ML estimates for materials that may not exist (not calculations)

Compound & Space group & Case & Method & Remark & Result \\
\hline
amorphous Si95Hf5 oxynitride with 13% N & - & - & ML-r2SCAN with HSE06's shift & a learned potential made the glass; this method failed a lab check & estimated Tauc optical gap 5.6 eV \\
Ta4Pt5Ge5 & I-4 & - & ML-r2SCAN & - & electron band mass 0.6 m_0 \\
VRuAs & F$\bar{4}$3m, cubic & tin atom occupying an arsenic lattice site & ML-r2SCAN with HSE06 band edges & further charges may be stable & (0/-) charge transition level above the VBM 0.0 eV \\
interface of In$_{0.125}$Al$_{0.25}$Ga$_{0.625}$P$_{0.125}$Sb$_{0.875}$ with In$_{0.375}$Al$_{0.625}$As$_{0.625}$Sb$_{0.375}$ on InP(001) & - & - & ML-HSE06 + spin-orbit coupling & this method failed a lab check & VBM of In$_{0.125}$Al$_{0.25}$Ga$_{0.625}$P$_{0.125}$Sb$_{0.875}$ relative to In$_{0.375}$Al$_{0.625}$As$_{0.625}$Sb$_{0.375}$ 0.5 eV \\